Estimates for ideal, clean interfaces

{"compound": "C2/m CoGe(110) on Pm-3m LuPd(110)", "method": "estimated r2SCAN+rVV10", "work of interfacial separation [J m⁻²]": 2.9}
{"compound": "Na(110)/CdF₂(111) interface", "method": "estimated r2SCAN+rVV10", "remark": "this method failed a lab check: a work of adhesion's change between two substrates", "work of separation (WoS) [J m⁻²]": 2.2}